At the ML-r²SCAN+rVV10 level, amorphous Si69B23Zr8 oxynitride with 40% N (remark: a learned potential made the glass) shows an elastic modulus of 114 GPa.
According to ML-DFT (r2SCAN), a-Fe<sub>0.06</sub>Si<sub>0.48</sub>B<sub>0.34</sub>C<sub>0.12</sub> (remark: a learned potential made the glass; the modulus is about 15% above a fully relaxed glass's) has an elastic modulus of 132 GPa.
According to ML-r²SCAN+rVV10, a-Si<sub>0.41</sub>Y<sub>0.41</sub>Ta<sub>0.18</sub>O<sub>1.885</sub> (remark: a learned potential made the glass) has an elastic modulus of 90 GPa.
According to ML-r²SCAN+rVV10, a-Si<sub>0.77</sub>Na<sub>0.16</sub>B<sub>0.07</sub>O<sub>1.725</sub> (remark: a learned potential made the glass) has an elastic modulus of 56 GPa.
According to ML-r²SCAN+rVV10, amorphous Zr86Ta14 oxide (remark: a learned potential made the glass) has an elastic modulus of 134 GPa.
According to ML-r²SCAN+rVV10, amorphous P40Te60 (remark: a learned potential made the glass) has an elastic modulus of 21 GPa.
At the ML-r²SCAN+rVV10 level, a-Al<sub>0.72</sub>Ge<sub>0.28</sub>O<sub>1.64</sub> (remark: a learned potential made the glass) shows an elastic modulus of 137 GPa.
According to ML-r²SCAN+rVV10, a-Hf<sub>0.97</sub>Y<sub>0.03</sub>O<sub>1.985</sub> (remark: a learned potential made the glass) has an elastic modulus of 151 GPa.